Estimates from a network trained on simulations for possibly hypothetical materials (not calculations)

ML-r²SCAN+rVV10 run on Xe(110) [Fm-3m] deposited on Sr3SiO(010) [Pnma] (remark: this method failed a lab check) finished: interface separation energy = 0.20 J/m²
ML-r²SCAN+rVV10 run on P42/mnm RuO2(110) on P-3m1 HfSe2(0001) (remark: this method failed a lab check) finished: interface separation energy = 0.36 J/m²
ML-r²SCAN+rVV10 run on WSe2(0001) [P6_3/mmc] deposited on Fe2B(001) [I4/mcm] (remark: this method failed a lab check) finished: interface separation energy = 0.99 J/m²
ML-r²SCAN+rVV10 run on SiO2(10-11) [P3_221] deposited on InVO4(011) [Cmcm] (remark: this method failed a lab check) finished: interface separation energy = 2.29 J/m²